Predictions of a model fitted to DFT for materials that may not exist

Within ML-r²SCAN+rVV10, Heusler Co2FeGa(110)/cubic ZrRh3(100) is found to have a minimum interfacial distance of 2.49 Å.